Output of a DFT surrogate for known or invented materials (not first-principles results).

Task: estimate the ML model of a learned potential result for As20S48Te32 glass.
Answer: mass density ρ_m 4.01 g cm⁻³

Q: What does an ML model of a learned potential give for 40.8Y2O3–59.2GeO2 glass (mol%)?
A: The mass density ρ_m is 4.62 g cm⁻³.

Task: estimate the ML model of a learned potential result for Ge21Ga13Se56S10 glass.
Answer: mass density ρ_m 4.07 g cm⁻³

Q: What does an ML model of a learned potential give for 93SiO2–7Y2O3 glass (mol%)?
A: The mass density ρ_m is 2.52 g cm⁻³.

Q: What does an ML model of a learned potential give for amorphous Si66Ge11Se14Te9?
A: The mass density ρ_m is 3.85 g cm⁻³.

Q: What does an ML model of a learned potential give for Si0.47Y0.37Ta0.16O1.402N0.329 glass?
A: The mass density ρ_m is 4.62 g cm⁻³.

Task: estimate the ML model of a learned potential result for Ga0.64Mg0.21Sc0.15O1.103N0.195 glass.
Answer: mass density ρ_m 4.02 g cm⁻³

Task: estimate the ML model of a learned potential result for Si0.74Ta0.15Sr0.11O1.13N0.557 glass.
Answer: mass density ρ_m 3.72 g cm⁻³

Task: estimate the ML model of a learned potential result for As22S62Te16 glass.
Answer: mass density ρ_m 3.33 g cm⁻³

Task: estimate the ML model of a learned potential result for amorphous As30Ge25Si13Se18Te14.
Answer: mass density ρ_m 4.52 g cm⁻³

Q: What does an ML model of a learned potential give for amorphous Y29.8Si12.2O36N22?
A: The mass density ρ_m is 4.64 g cm⁻³.

Task: estimate the ML model of a learned potential result for Ge23Si19Se36Te22 glass.
Answer: mass density ρ_m 4.13 g cm⁻³

Q: What does an ML model of a learned potential give for amorphous Ta20As21Se59?
A: The mass density ρ_m is 5.00 g cm⁻³.

Q: What does an ML model of a learned potential give for 55Ta2O5–29Al2O3–16La2O3 glass (mol%)?
A: The mass density ρ_m is 6.09 g cm⁻³.

Task: estimate the ML model of a learned potential result for Ta18Ge10Te72 glass.
Answer: mass density ρ_m 5.56 g cm⁻³

Q: What does an ML model of a learned potential give for Ge26Si11Te63 glass?
A: The mass density ρ_m is 4.94 g cm⁻³.

Task: estimate the ML model of a learned potential result for O46Ge15Si8Se22Te9 glass.
Answer: mass density ρ_m 3.63 g cm⁻³

Task: estimate the ML model of a learned potential result for 46.2MgO–44SiO2–4.9Al2O3–4.9Ta2O5 glass (mol%).
Answer: mass density ρ_m 3.28 g cm⁻³

Task: estimate the ML model of a learned potential result for 80.2Ga2O3–19.8TiO2 glass (mol%).
Answer: mass density ρ_m 4.30 g cm⁻³

Q: What does an ML model of a learned potential give for amorphous Si69Ru31 oxynitride with 16% N?
A: The mass density ρ_m is 3.06 g cm⁻³.

Task: estimate the ML model of a learned potential result for 26.1Y2O3–50.7SiO2–23.1Al2O3 glass (mol%).
Answer: mass density ρ_m 3.57 g cm⁻³

Task: estimate the ML model of a learned potential result for Ge20As12Ga15Se41S12 glass.
Answer: mass density ρ_m 4.35 g cm⁻³

Q: What does an ML model of a learned potential give for amorphous Al54As46 oxynitride with 33% N?
A: The mass density ρ_m is 3.66 g cm⁻³.

Task: estimate the ML model of a learned potential result for amorphous Al18.6Si15.6La3.8O56.4N5.6.
Answer: mass density ρ_m 3.11 g cm⁻³

Q: What does an ML model of a learned potential give for 25.8La2O3–25Sc2O3–33.3GeO2–15.8Al2O3 glass (mol%)?
A: The mass density ρ_m is 4.60 g cm⁻³.

Task: estimate the ML model of a learned potential result for Si10Ga63Te27 glass.
Answer: mass density ρ_m 4.90 g cm⁻³

Task: estimate the ML model of a learned potential result for amorphous Al67Si33 oxynitride with 10% N.
Answer: mass density ρ_m 2.75 g cm⁻³

Q: What does an ML model of a learned potential give for 67.5SiO2–23.2Sc2O3–9.3Al2O3 glass (mol%)?
A: The mass density ρ_m is 2.78 g cm⁻³.

Task: estimate the ML model of a learned potential result for amorphous Si51Ti49 oxynitride with 27% N.
Answer: mass density ρ_m 3.31 g cm⁻³

Q: What does an ML model of a learned potential give for Al0.62Si0.38O1.208N0.321 glass?
A: The mass density ρ_m is 2.79 g cm⁻³.

Task: estimate the ML model of a learned potential result for Si0.83Al0.17O1.018N0.598 glass.
Answer: mass density ρ_m 2.66 g cm⁻³

Task: estimate the ML model of a learned potential result for 71.2SiO2–15Y2O3–10Sc2O3–3.8TiO2 glass (mol%).
Answer: mass density ρ_m 3.22 g cm⁻³